## Dy2Rh3Si5 (space group C2/c), (110) surface
ML-BEEF-vdW, on RPBE's structures results
BEEF-vdW-computed energy of adsorption for CO: -1.2 eV